Q: What does ML-r2SCAN with HSE06 band edges give for the point defect As_i in ScAsO4 (P2_1/c, No. 14) (remark: further charges may be stable)?
A: The trap level E_t − E_v (+1/0) is 3.94 eV.

Q: What does ML-r2SCAN+rVV10 with HSE06 band edges give for the point defect Si_Al in NaKAl2Te4 (I-42m, No. 121) (remark: further charges may be stable)?
A: The trap level E_t − E_v (+1/0) is 1.28 eV.

Task: estimate the ML-r2SCAN with HSE06 band edges result for the point defect N_O in YGaIrO6 (Pnma, No. 62) (remark: further charges may be stable).
Answer: trap level E_t − E_v (+1/0) 0.91 eV

Task: estimate the ML-r2SCAN+rVV10 with HSE06 band edges result for N on S's site in SrZnS2 (C2/c) (remark: further charges may be stable).
Answer: trap level E_t − E_v (+1/0) 0.60 eV

Task: estimate the ML-HSE06 result for the point defect Se_In in MgIn2Se4 (Fd-3m, No. 227) (remark: further charges may be stable).
Answer: trap level E_t − E_v (+1/0) 1.05 eV

Q: What does ML-HSE06 give for the point defect P_i in Ca2Ge2As3P (C2, No. 5) (remark: further charges may be stable)?
A: The trap level E_t − E_v (+1/0) is 0.56 eV.

Q: What does ML-HSE06 give for Cl on O's site in SrO2 (C2/c) (remark: further charges may be stable)?
A: The trap level E_t − E_v (+1/0) is 1.51 eV.

Q: What does ML-r2SCAN with HSE06 band edges give for S vacancy in ZnLa2S4 (Fd-3m) (remark: further charges may be stable)?
A: The trap level E_t − E_v (+1/0) is 1.70 eV.

Q: What does ML-HSE06 give for the point defect Ce_Sr in SrCuScSe2S (Cmcm, No. 63) (remark: further charges may be stable)?
A: The trap level E_t − E_v (+1/0) is 1.48 eV.

Task: estimate the ML-HSE06 result for the point defect Te_Zn in Zn2Ge3Te5 (R3m, No. 160) (remark: further charges may be stable).
Answer: trap level E_t − E_v (+1/0) 0.24 eV

Q: What does ML-r2SCAN with HSE06 band edges give for Cu on Zn's site in Zn4Cu2O9 (P21) (remark: further charges may be stable)?
A: The trap level E_t − E_v (+1/0) is 0.88 eV.

Q: What does ML-r2SCAN+rVV10 with HSE06 band edges give for the point defect Cl_Se in MgCdSe2 (Pna2_1, No. 33) (remark: further charges may be stable)?
A: The trap level E_t − E_v (+1/0) is 2.59 eV.

Q: What does ML-r2SCAN with HSE06 band edges give for the point defect Sb_Ge in GeO2 (P4_2/mnm, No. 136) (remark: further charges may be stable)?
A: The trap level E_t − E_v (+1/0) is 3.73 eV.

Q: What does ML-HSE06 give for S on N's site in Ba2MgN2 (I4/mmm) (remark: further charges may be stable)?
A: The trap level E_t − E_v (+1/0) is 1.18 eV.

Q: What does ML-DD-RSH-CAM give for the point defect As_Ge in BaGeTeO6 (P312, No. 149) (remark: further charges may be stable)?
A: The trap level E_t − E_v (+1/0) is 5.85 eV.

Q: What does ML-r2SCAN+rVV10 with HSE06 band edges give for the point defect Zr_La in La3CuSnSe7 (P6_3, No. 173) (remark: further charges may be stable)?
A: The trap level E_t − E_v (+1/0) is 1.65 eV.

Task: estimate the ML-r2SCAN with HSE06 band edges result for the point defect Se_i in CdSc2Se4 (C2/m, No. 12) (remark: further charges may be stable).
Answer: trap level E_t − E_v (+1/0) 0.21 eV

Q: What does ML-HSE06 give for the point defect Vac_Hg in HgAs2 (P4_12_12, No. 92) (remark: further charges may be stable)?
A: The trap level E_t − E_v (+1/0) is 0.05 eV.

Task: estimate the ML-r2SCAN with HSE06 band edges result for the point defect Zr_Zn in CaZn3O4 (Cm, No. 8) (remark: further charges may be stable).
Answer: trap level E_t − E_v (+1/0) 3.00 eV

Q: What does ML-r2SCAN with HSE06 band edges give for the point defect Zr_Y in YOF (P2_1/c, No. 14) (remark: further charges may be stable)?
A: The trap level E_t − E_v (+1/0) is 5.39 eV.

Q: What does ML-HSE06 give for interstitial Tb in Tb2Se3 (Pnma) (remark: further charges may be stable; 4f levels left out)?
A: The trap level E_t − E_v (+1/0) is 1.01 eV.

Task: estimate the ML-HSE06 result for Rh on Ag's site in AgRhO2 (R-3m) (remark: further charges may be stable).
Answer: trap level E_t − E_v (+1/0) 0.35 eV

Q: What does ML-r2SCAN with HSE06 band edges give for the point defect Se_Si in SiC (P6_3mc, No. 186) (remark: further charges may be stable)?
A: The trap level E_t − E_v (+1/0) is 2.03 eV.

Task: estimate the ML-r2SCAN with HSE06 band edges result for the point defect Ti_Ta in Ca2Ta2O7 (C2/m, No. 12) (remark: further charges may be stable).
Answer: trap level E_t − E_v (+1/0) 1.01 eV